Rough figures, taken from calculations and perturbed at random

{"formula": "baddeleyite (zirconium(IV) oxide)", "case": "complex of N at the O position and N at the O position (N_O–N_O)", "xc": "approximate HSE06", "complex binding energy (> 0 is attractive) for neutral defects [eV]": 2.33}
{"formula": "quartz (silicon(IV) oxide)", "sg": "P3221, no. 154", "case": "complex of Al at the Si position and Mg at the Si position (Al_Si–Mg_Si)", "xc": "approximate HSE06", "remark": "the host may rearrange around Mg_Si(0)", "complex binding energy (> 0 is attractive) for (Al_Si-Mg_Si)′ formed from Al_Si′ + Mg_Si^× [eV]": 0.65}
{"formula": "4H-carborundum", "sg": "P63mc, no. 186", "case": "complex of B at the C position and P at the Si position (B_C–P_Si)", "xc": "approximate HSE06", "complex binding energy (> 0 is attractive) for neutral defects [eV]": 3.64}
{"formula": "baddeleyite-type hafnium(IV) oxide", "case": "complex of Y at the Hf position and a vacant O site (Y_Hf–Va_O)", "xc": "approximate HSE06", "complex binding energy (> 0 is attractive) for Fermi energy at the conduction band edge [eV]": -0.22}
{"formula": "sinoite (disilicon dinitride oxide)", "case": "complex of B at the Si position and a vacant N site (B_Si–Va_N)", "xc": "approximate HSE06", "remark": "B_Si–v_N can rearrange into a lower defect; v_N can rearrange into a lower defect", "complex binding energy (> 0 is attractive) for (B_Si-Va_N)^× formed from B_Si′ + Va_N^• [eV]": 2.79}
{"formula": "wurtzite AlN", "sg": "P63mc", "case": "S on N's site next to Ti on Al's site", "xc": "approximate HSE06", "complex binding energy (> 0 is attractive) for (S_N-Ti_Al)^• formed from S_N^• + Ti_Al^× [eV]": 0.74}
{"formula": "indium gallium zinc oxide (InGaZnO4)", "sg": "P2/m, no. 10", "case": "complex of Al at the Ga position and interstitial H (Al_Ga–H_i), ordered arrangement of the alloy atoms", "xc": "approximate HSE06", "complex binding energy (> 0 is attractive) for (Al_Ga-H_i)^• formed from Al_Ga^× + H_i^• [eV]": -0.1}
{"formula": "zinc blende Si0.5Ge0.5", "case": "complex of B at the Si position and a vacant Ge site (B_Si–Va_Ge), ordered arrangement of the alloy atoms", "xc": "approximate HSE06", "remark": "B_Si–v_Ge(0) can rearrange into a lower defect; B_Si(-1) can rearrange into a lower defect; v_Ge(0) can rearrange into a lower defect", "complex binding energy (> 0 is attractive) for neutral defects [eV]": 0.3}
{"formula": "hexagonal lanthanum sesquioxide", "sg": "P-3m1, no. 164", "case": "lanthanum–oxygen divacancy (Va_La–Va_O)", "xc": "approximate HSE06", "complex binding energy (> 0 is attractive) for (Va_La-Va_O)′′ formed from Va_La′′′ + Va_O^• [eV]": 0.77}
{"formula": "zinc blende gallium monophosphide", "case": "complex of O at the P position and interstitial H (O_P–H_i)", "xc": "approximate HSE06", "complex binding energy (> 0 is attractive) for (O_P-H_i)^× formed from O_P^• + H_i′ [eV]": 2.14}
{"formula": "rutile SnO2", "sg": "P42/mnm", "case": "F on O's site next to a vacancy of Sn", "xc": "approximate HSE06", "remark": "the host may rearrange around F_O–v_Sn(0); F_O–v_Sn can rearrange into a lower defect; v_Sn(0) can rearrange into a lower defect; the host may rearrange around v_Sn(0); v_Sn can rearrange into a lower defect", "complex binding energy (> 0 is attractive) for neutral defects [eV]": 2.82}
{"formula": "β-Ga2O3", "sg": "C2/m", "case": "Mg on Ga's site next to Zn on Ga's site", "xc": "approximate HSE06", "complex binding energy (> 0 is attractive) for Fermi energy at the conduction band edge [eV]": -0.69}
{"formula": "zinc blende cadmium(II) telluride", "case": "complex of Ag at the Cd position and P at the Te position (Ag_Cd–P_Te)", "xc": "approximate HSE06", "remark": "the host may rearrange around P_Te(+1)", "complex binding energy (> 0 is attractive) for Fermi energy at the valence band edge [eV]": 0.75}
{"formula": "α-aluminum(III) oxide", "case": "complex of Ca at the Al position and interstitial H (Ca_Al–H_i)", "xc": "approximate HSE06", "complex binding energy (> 0 is attractive) for (Ca_Al-H_i)′′ formed from Ca_Al′ + H_i′ [eV]": 0.09}
{"formula": "wurtzite ZnO", "sg": "P63mc", "case": "Mg on Zn's site next to interstitial H", "xc": "approximate HSE06", "complex binding energy (> 0 is attractive) for (Mg_Zn-H_i)^• formed from Mg_Zn^× + H_i^• [eV]": -0.18}
{"formula": "B1 magnesium monoxide", "case": "complex of Sc at the Mg position and a vacant O site (Sc_Mg–Va_O)", "xc": "approximate HSE06", "complex binding energy (> 0 is attractive) for neutral defects [eV]": 0.8}